Machine-learning estimates, not calculations

wurtzite AlN (No. 186), substitutional C on the Al site neighboring substitutional Zr on the Al site by ML-estimated HSE06 hybrid DFT (remark: shallow levels aren't counted) → transition level below conduction band (-1/-2) 1.04 eV